Estimated by a model fitted to DFT

| Crystal | Case | Functional | Remark | Result |
|---|---|---|---|---|
| ferroelectric orthorhombic HfO2 | P_{Hf}–Se_{O} pair | ML-estimated HSE06 | - | Eb (energy released on pairing) for (P_{Hf}–Se_{O})^{5-} from P_{Hf}^{3-} + Se_{O}^{2-} 1.35 eV |
| 2H-AlN | Fe_{Al}–In_{Al} pair | ML-HSE06 | shallow levels aren't counted | transition level ε(0/-) measured from the VBM 3.38 eV |